# Properties predicted by machine learning for possibly hypothetical materials (not first-principles results)

Calculations on amorphous Si–Lu–La–O–N (20.3 at.% Si, 13.6 at.% Lu, 3.8 at.% La, 53.6 at.% O and 8.7 at.% N) with ML-r²SCAN (remark: a learned potential made the glass) yield a static dielectric constant of 10.7.